Estimates, from a fitted model

# ML-estimated volume per atom V₀ [Å³/atom]; ML-estimated elastic modulus E [GPa]
(LaH3NH3)3Bi2I9 is 21.3 18.5
Eu8I9N7O4 is 24.5 46.4
SrAuF5 is 15.94 38.3
PrAgGe is 22.2 116
Ca2La2Si4H2CO16 is 12.07 110
cubic MnGeAu0.95Li0.05 (F-43m, No. 216) is 17.15 75
BaSrAg2S2F2 is 20.0 73
hexagonal Cd17Sr2 (P63/mmc, No. 194) is 23.1 66
Cr4InAgSe8 is 21.8 67
H3Mo is 6.70 197
Bi0.0132Ga0.3168La2S5Sb is 24.2 65
Sr4Ta2O9 is 15.29 130
Ba0.75Cd0.25Zn13 is 16.67 118
H8Os0.65Ir0.35N2Cl6 is 14.18 19.4
BaTb2CoC2O9 is 12.45 114
Ca2ScRuO6 is 11.89 201
hexagonal Rb3GdSi2O7 (P63/mcm, No. 193) is 16.96 81
CaP2F12 is 13.98 23.3
YIrAg2 is 18.54 113
MgBiSe2I is 28.1 44.0
NH4Ga(SO4)2 is 10.02 52
Pr10Sc2Ga5Cl6 is 26.0 74
Cs4ZnAs14 is 32.7 25.9
orthorhombic Ag1.75Cu0.25F3 (Pnma, No. 62) is 13.89 35.8